Estimated by a model fitted to DFT

formula; symmetry; case; method; result
α-Al2O3; -; substitutional lithium impurity at the aluminum site adjacent to an interstitial nickel atom; ML-predicted HSE06; pair binding energy (positive if bound) for Li_Al′′ + Ni_i^{•} -> (Li_Al-Ni_i)′ 1.53 eV
CdTe; -; substitutional iodine impurity at the tellurium site adjacent to an interstitial hydrogen atom; surrogate HSE06; pair binding energy (positive if bound) for I_Te^{•} + H_i′ -> (I_Te-H_i)^{×} 0.7 eV
monoclinic HfO2; P21/c; substitutional iodine impurity at the oxygen site adjacent to an interstitial lithium atom; surrogate HSE06; pair binding energy (positive if bound) for I_O^{•} + Li_i^{•} -> (I_O-Li_i)^{••} 0 eV
α-quartz SiO2; P3221; Na on Si's site next to interstitial Na; estimated HSE06; pair binding energy (positive if bound) for neutral defects 7.75 eV
Ge; -; substitutional indium impurity adjacent to a substitutional oxygen impurity; surrogate HSE06; pair binding energy (positive if bound) for In_Ge′ + O_Ge^{•} -> (In_Ge-O_Ge)^{×} 1.41 eV
cubic CaF2; -; substitutional strontium impurity at the calcium site adjacent to an interstitial carbon atom; estimated HSE06; pair binding energy (positive if bound) for Sr_Ca^{×} + C_i′ + e⁻ -> (Sr_Ca-C_i)′′ 0.18 eV
ZnSe; -; substitutional titanium impurity at the zinc site adjacent to an interstitial oxygen atom; surrogate HSE06; pair binding energy (positive if bound) for Ti_Zn^{••} + O_i^{×} -> (Ti_Zn-O_i)^{••} 0.3 eV
GaN; -; substitutional sulfur impurity at the nitrogen site adjacent to a substitutional titanium impurity at the gallium site; ML-predicted HSE06; pair binding energy (positive if bound) for S_N^{•} + Ti_Ga^{×} -> (S_N-Ti_Ga)^{•} 0.29 eV
bixbyite In2O3; -; substitutional titanium impurity at the indium site adjacent to a substitutional yttrium impurity at the indium site; surrogate HSE06; pair binding energy (positive if bound) for Ti_In^{•} + Y_In^{×} -> (Ti_In-Y_In)^{•} 0.1 eV
quartz-type GeO2; -; substitutional indium impurity at the germanium site adjacent to an interstitial hydrogen atom; ML-HSE06; pair binding energy (positive if bound) for In_Ge′ + H_i^{•} -> (In_Ge-H_i)^{×} 1.25 eV
2H-MoS2; P63/mmc; substitutional zinc impurity at the molybdenum site adjacent to the molybdenum vacancy; ML-HSE06; pair binding energy (positive if bound) for Zn_Mo′ + V_Mo′ -> (Zn_Mo-V_Mo)′′ 1.18 eV
rutile TiO2; P42/mnm; Ca on Ti's site next to Ta on Ti's site; ML-estimated HSE06; pair binding energy (positive if bound) for Ca_Ti′′ + Ta_Ti^{×} -> (Ca_Ti-Ta_Ti)′′ 0.04 eV
ZnO; -; substitutional nickel impurity at the zinc site adjacent to an interstitial chromium atom; ML-HSE06; pair binding energy (positive if bound) for Ni_Zn^{×} + Cr_i^{••} -> (Ni_Zn-Cr_i)^{••} 0.33 eV
ZnGaInO4; P2/m; substitutional phosphorus impurity at the oxygen site adjacent to the zinc vacancy, ordered mixed crystal; ML-estimated HSE06; pair binding energy (positive if bound) for P_O^{•} + V_Zn′′ -> (P_O-V_Zn)′ 1.99 eV
GaAs; -; substitutional oxygen impurity at the arsenic site adjacent to a substitutional selenium impurity at the arsenic site; estimated HSE06; pair binding energy (positive if bound) for neutral defects 1.16 eV
4H-SiC; -; substitutional boron impurity at the silicon site adjacent to an interstitial cobalt atom; ML-estimated HSE06; pair binding energy (positive if bound) for B_Si′ + Co_i^{×} -> (B_Si-Co_i)′ 0.9 eV
Si2N2O; Cmc21; interstitial carbon atom adjacent to an interstitial hydrogen atom; ML-estimated HSE06; pair binding energy (positive if bound) for C_i′′ + H_i′ -> (C_i-H_i)′′′ -0.49 eV
Si; -; substitutional gallium impurity adjacent to a substitutional selenium impurity; ML-estimated HSE06; pair binding energy (positive if bound) for Ga_Si′ + Se_Si^{•} -> (Ga_Si-Se_Si)^{×} 0.99 eV
HfZrO4; Pc; N on O's site next to Zn on Zr's site, an ordered alloy; ML-predicted HSE06; pair binding energy (positive if bound) for N_O^{•••} + Zn_Zr′′ -> (N_O-Zn_Zr)^{•} 2.46 eV
beta-Si3N4; -; substitutional aluminum impurity at the silicon site adjacent to a substitutional iron impurity at the silicon site; ML-estimated HSE06; pair binding energy (positive if bound) for Fermi energy at mid-gap -0.58 eV
h-BN; P63/mmc; substitutional lutetium impurity at the boron site adjacent to the nitrogen vacancy; ML-predicted HSE06; pair binding energy (positive if bound) for Lu_B^{•} + V_N^{•} -> (Lu_B-V_N)^{••} 2.68 eV
β-Ga2O3; C2/m; substitutional bromine impurity at the oxygen site adjacent to a substitutional zinc impurity at the gallium site; estimated HSE06; pair binding energy (positive if bound) for neutral defects 4.1 eV
AlN; -; substitutional arsenic impurity at the nitrogen site adjacent to a substitutional scandium impurity at the aluminum site; ML-estimated HSE06; pair binding energy (positive if bound) for As_N^{•••} + Sc_Al^{×} + h⁺ -> (As_N-Sc_Al)^{••••} 0.66 eV
2H-WSe2; -; substitutional calcium impurity at the tungsten site adjacent to a substitutional phosphorus impurity at the selenium site; surrogate HSE06; pair binding energy (positive if bound) for Ca_W^{×} + P_Se′ -> (Ca_W-P_Se)′ 0.56 eV